Learned estimates of DFT results (not calculations).

Q: What does ML-hybrid DFT (HSE06) give for Cs2Ca2(SO4)3 [P213]?
A: The optical permittivity ε_opt is 2.3.

Q: What does ML-HSE06 with spin–orbit coupling give for In0.9375Al0.0625As/AlP on In0.1875Ga0.8125P(001) (remark: this method failed a lab check)?
A: The conduction-band edge of AlP above that of In0.9375Al0.0625As is 0.3 eV.